# Predictions of a model fitted to DFT for materials that may not exist (not simulated directly)

Formula & Space group & Case & Method & Remark & (0/-) charge transition level above the VBM [eV] \\
\hline
orthorhombic NaNdMo2O8 & Pbcn & substitutional Zr impurity at the Nd site & ML-r2SCAN with HSE06 band edges & further charges may be stable; 4f levels left out & 5.2 \\